- Ti4SbTe2PPd2Ru2 [Pmmm], (001) surface: ML-r²SCAN work function 4.37 eV
- Hf2W3Re [R-3m], (0001) surface: ML-LDA work function 3.45 eV
- LaTiSi [I4/mmm], (103) surface: ML-r²SCAN work function 3.27 eV
- (112)-oriented Sr2P surface [I4/mmm, No. 139]: ML-r2SCAN+rVV10 work function 2.33 eV